Machine-learning estimates, not calculations

compound & method & remark & interfacial work of separation [J/m^2] \\
\hline
Cmcm Pd3Te2(110) on I4/mmm La2O2Te(101) & ML-predicted r2SCAN+rVV10 & this method failed a lab check: work of separation & 0.97 \\